Calculated results with some random noise added

{"compound": "ferroelectric orthorhombic HfO2", "system": "Mg–Ta defect pair (Mg_Hf–Ta_Hf)", "method": "approximate HSE06 hybrid DFT", "E(2−/−) - E_VBM [eV]": 4.92}
{"compound": "wurtzite AlN", "space_group": "P63mc, #186", "system": "Y–N defect pair (Y_Al–N_i)", "method": "approximate HSE06 hybrid DFT", "E(+/2+) - E_VBM [eV]": 0.67}